Rough figures, taken from calculations and perturbed at random

sapphire (Al2O3), N(O)-N(O) pair | approximate hybrid DFT (HSE06) | binding energy of the complex (energy released on pairing) for N(O)′ + N(O)^× ⇌ (N(O)-N(O))′: 0.23 eV
zincite (ZnO), S(O)-V(Zn) pair | approximate hybrid DFT (HSE06) (remark: S_O–v_Zn can rearrange into a lower defect) | binding energy of the complex (energy released on pairing) for S(O)^× + V(Zn)^• ⇌ (S(O)-V(Zn))^•: 2.73 eV
bixbyite In2O3, interstitial vanadium diffusion, q=+5 | approximate DFT (r2SCAN) | 3D migration barrier: 1.21 eV
wurtzite GaN, Sn(i) diffusion, q=+4 | approximate DFT (r2SCAN) (remark: In r2SCAN a form with the displaced host atom further from the guest, or the host further rearranged, lies up to 0.5 eV below the lowest compact form) | migration barrier within the (0 0 1) plane: 1.41 eV
diamond-cubic Ge, Bi(Ge)-P(Ge) pair | approximate hybrid DFT (HSE06) | binding energy of the complex (energy released on pairing) for Bi(Ge)^• + P(Ge)^• ⇌ (Bi(Ge)-P(Ge))^••: -0.53 eV
4H-SiC [P63mc], F on C's site next to Sc on Si's site | approximate hybrid DFT (HSE06) | binding energy of the complex (energy released on pairing) for neutral defects: 4.34 eV
β-Si3N4 [P63/m], C on N's site next to O on N's site | approximate hybrid DFT (HSE06) (remark: C_N–O_N(-1) has rearranged away from the named sites; the host may rearrange around C_N–O_N(-1); C_N–O_N(-2) has rearranged away from the named sites; the host may rearrange around C_N–O_N(-2)) | ε(−1/−2) − E_v: 3.89 eV
Hf1 O4 Zr1 [No. 7], F(O)-La(Hf) pair, alloy with ordered site occupancy | approximate hybrid DFT (HSE06) | binding energy of the complex (energy released on pairing) for Fermi level at the conduction band minimum: 0.26 eV